Compound, Symmetry, Case, Functional, Remark, Result
V₂Se (2L), -, -, ML-r2SCAN+rVV10, this method failed a lab check, W_sep 0.49 J/m2
junction between InGaAs (In fraction 0.6875) and In₀.₃₇₅Al₀.₆₂₅As₀.₈₇₅Sb₀.₁₂₅ on a (001) InP substrate, -, -, ML-HSE06 + SOC, this method failed a lab check, conduction-band offset (In₀.₃₇₅Al₀.₆₂₅As₀.₈₇₅Sb₀.₁₂₅ minus In₀.₆₈₇₅Ga₀.₃₁₂₅As) 0.8 eV
Zn₅Al₂, P4/mbm, -, ML-r2SCAN, -, E_form 0.1 eV/atom
AlGaN₂(0001) contacted by MoRh₃, -, -, ML-r2SCAN with HSE06 band edges, this method failed a lab check, ΦBn 2.4 eV
Rh₃CrSnS₂, R3̄m, -, ML-r2SCAN, -, bulk elastic modulus 132 GPa
junction between β-(Al₀.₆₂₅Ga₀.₃₇₅)₂O₃ and β-Al₁.₅In₀.₂₅Ga₀.₂₅O₃ on a (2̄01) β-Al₁.₂₅In₀.₅Ga₀.₂₅O₃ substrate, -, -, an ML model of a dielectric-dependent hybrid + SOC, this method failed a lab check, valence-band offset (β-Al₁.₂₅Ga₀.₇₅O₃ minus β-Al₁.₅In₀.₂₅Ga₀.₂₅O₃) -0.1 eV
Cr₂Sc₃, P3̄m1, -, ML-r2SCAN, -, estimated VBM–CBM gap 0.0 eV
melt-quenched amorphous tungsten trioxide, -, -, ML-r2SCAN+rVV10, a learned potential made the glass, formation energy relative to the pure elements -2.2 eV/atom
junction between β-Al₀.₇₅In₀.₂₅GaO₃ and β-Al₀.₇₅In₀.₅Ga₀.₇₅O₃ on a (001) β-Al₁.₂₅Ga₀.₇₅O₃ substrate, -, -, an ML model of a dielectric-dependent hybrid + SOC, this method failed a lab check, valence-band offset (β-Al₀.₇₅In₀.₂₅GaO₃ minus β-Al₀.₇₅In₀.₅Ga₀.₇₅O₃) -0.2 eV
fcc Cu(110) contact to monoclinic Ga₂O₃(100), -, -, ML-r2SCAN+rVV10 with HSE06 band edges, this method failed a lab check, ΦBn 0.2 eV
La3Zr2Ge2Sb, P4/nmm, -, ML-r2SCAN, -, estimated VBM–CBM gap 0.0 eV
Ba3Ir, P-31m, (10-12) surface, ML-r2SCAN, -, surface energy γ 0.3 J/m2
In₃C₂F, P1, -, ML-r2SCAN, -, E_form -0.5 eV/atom
NaYMgWO6, Pc, -, ML-HSE06, -, electronic part of the relative permittivity (εel) 3.9
Zr₂Ag₃Ir, P6₃/mmc, -, ML-r2SCAN, -, rigidity modulus 47 GPa
melt-quenched amorphous Sn₀.₆₁Si₀.₂₁Ti₀.₁₃Zr₀.₀₅O₂, -, -, ML-r2SCAN with HSE06's shift, a learned potential made the glass; this method failed a lab check, estimated Tauc band gap 3.4 eV
CuPd₃O₇, P1̄, -, ML-r2SCAN+U, -, rigidity modulus 61 GPa
MgAl₂TeSe₃, Cm, "vacancy-mediated Al self-diffusion, ion charge: 1, path: the easiest", ML-r2SCAN on a learned potential's paths, -, Em 0.9 eV
Au₂SbTe₂, P6₃/mmc, "vacancy-mediated Au self-diffusion, path: the easiest", ML-r2SCAN+rVV10 on a learned potential's paths, -, Em 0.7 eV
Hf₃CdN, Cmcm, (011) facet, ML-r2SCAN, -, surface energy γ 1.9 J/m2
orthorhombic BiTi₈O₇(010) contact to anti-Ruddlesden–Popper Ca₄Bi₂O(001), -, -, ML-r2SCAN+rVV10 with HSE06 band edges, this method failed a lab check, ΦBn 0.6 eV
Sc6TcAl5, Cmmm, -, ML-PBEsol, -, bulk elastic modulus 91 GPa
Zr₅Al₃P, P6₃/mcm, "neutral V_Al, at the Al-rich extreme", ML-r2SCAN, -, formation energy E_f 2.7 eV
Zn₄HgS₅, P2/c, -, ML-r2SCAN, -, rigidity modulus 28 GPa